Rough figures, taken from calculations and perturbed at random

Task: estimate the approximate HSE06 result for the first-neighbour pair formed by the Cl-on-Se substitution and the Al_Zn substitutional defect in zinc-blende ZnSe (remark: the host may rearrange around Al_Zn–Cl_Se(0)).
Answer: binding energy (positive if they attract) (Al_Zn(+1) + Cl_Se(+1) + 2 e⁻ → Al_Zn–Cl_Se(0)) 0.5 eV

Task: estimate the approximate HSE06 result for As at a site normally held by Si with the Sb-on-Si substitution as its nearest neighbour in diamond cubic Si.
Answer: binding energy evaluated at the valence band's top -1.02 eV